1. triclinic P5N6H5Br8O2 in P-1, No. 2: ML-r²SCAN+rVV10 predicted bandgap 3.94 eV
2. orthorhombic Sr3Ti13 intermetallic in Amm2, No. 38: ML-r2SCAN predicted bandgap 0.00 eV
3. monoclinic potassium thallium yttrium iodide (K2TlYI6) in P21/c, No. 14: ML-r2SCAN predicted bandgap 3.53 eV
4. orthorhombic Sn2Tl2MgBaF10 in Pca21, No. 29: ML-r²SCAN+U predicted bandgap 3.76 eV
5. monoclinic La6As2SbTe3 in C2/m, No. 12: ML-r²SCAN+rVV10 predicted bandgap 0.00 eV
6. trigonal calcium aluminum carbide (CaAl2C2) in P-3m1, No. 164: ML-r²SCAN+D4 predicted bandgap 1.25 eV
7. orthorhombic LaPd5Ag2 intermetallic in Immm, No. 71: ML-r2SCAN predicted bandgap 0.00 eV
8. monoclinic calcium yttrium neptunium oxide (Ca2YNpO6) in P21/c, No. 14: ML-r²SCAN+U predicted bandgap 1.69 eV
9. triclinic BiHfP3O7F8 in P1, No. 1: ML-r²SCAN+rVV10 predicted bandgap 5.34 eV
10. tetragonal Ti2RuIn intermetallic in P4/mmm, No. 123: ML-r2SCAN predicted bandgap 0.00 eV
11. La(NH2)I2 in Cmcm: ML-r2SCAN predicted bandgap 3.35 eV
12. monoclinic Y2Cu7In3 intermetallic in P2/m, No. 10: ML-optB86b-vdW predicted bandgap 0.00 eV
13. Li15Ca2Mg5Ag3Sn4 in Pmm2: ML-r2SCAN predicted bandgap 0.00 eV
14. rhombohedral Zn2PdPtAu12 intermetallic in R-3, No. 148: ML-r2SCAN predicted bandgap 0.00 eV
15. Mg30Be16PbN31 in P-1: ML-r2SCAN predicted bandgap 0.35 eV
16. tetragonal Y2PdAu3 intermetallic in P4mm, No. 99: ML-PBEsol predicted bandgap 0.00 eV